Calculated results with some random noise added

4H-SiC, N at a site normally held by C in the first coordination shell of one Cl atom in place of a host C atom
functional: approximate HSE06
complex binding energy, Cl_C(+1) + N_C(+1) → Cl_C–N_C(+2): 0.05 eV

MgO, B on interstitial sites [+3], rock-salt
functional: approximate r2SCAN
migration barrier (in all three dimensions): 2.49 eV

ferroelectric orthorhombic HfO2, vacancy of Hf next to interstitial H
functional: approximate HSE06
remark: the host may rearrange around v_Hf–H_i(0); the host may rearrange around v_Hf(-1); v_Hf can rearrange into a lower defect
binding energy (positive if they attract) (v_Hf(-1) + H_i(+1) → v_Hf–H_i(0)): 1.46 eV

HfZrO4 in Pc, N_O substitutional defect adjacent to N at a site normally held by O, an ordered alloy
functional: approximate HSE06
binding energy (positive if they attract) (N_O(+1) + N_O(+1) → N_O–N_O(+2)): 2.77 eV

hexagonal La2O3, complex of a Ge atom occupying a La site and Si substituting for La
functional: approximate HSE06
pair binding energy (Ge_La(+1) + Si_La(+1) → Ge_La–Si_La(+2)): -0.27 eV

α-quartz SiO2, complex of a P atom occupying a Si site and a vacant O site
functional: approximate HSE06
energy gain upon P_Si(-1) + v_O(0) → P_Si–v_O(-1): 1.01 eV

bixbyite In2O3, nearest-neighbour pair of Hf on the In sublattice and the Al-on-In substitution
functional: approximate HSE06
neutral-state association energy: 0.21 eV

α-Al2O3, 1NN complex of C substituting for O with one Zn atom in place of a host Al atom
functional: approximate HSE06
remark: C_O–Zn_Al(-2) is lower with its parts further apart
energy released by the reaction C_O(-1) + Zn_Al(-1) → C_O–Zn_Al(-2): -0.84 eV

ZnS in F-43m, Co on interstitial sites carrying total charge +1, zinc-blende, unpaired electrons: 2
functional: approximate HSE06
migration energy (in all three dimensions): 1.11 eV

β-Ga2O3, vacancy on the Ga sublattice in the first coordination shell of a single Zr atom replacing Ga
functional: approximate HSE06
remark: Zr_Ga–v_Ga(+2) can rearrange into a lower defect; the host may rearrange around Zr_Ga–v_Ga(+2); Zr_Ga–v_Ga can rearrange into a lower defect; v_Ga(+1) can rearrange into a lower defect; the host may rearrange around v_Ga(+1); v_Ga can rearrange into a lower defect
energy gain upon Zr_Ga(+1) + v_Ga(+1) → Zr_Ga–v_Ga(+2): -0.37 eV

beta-Si3N4 in P63/m, complex of carbon on the silicon site and titanium in place of one silicon atom
functional: approximate HSE06
E(0/-1) − E_VBM: 3.8 eV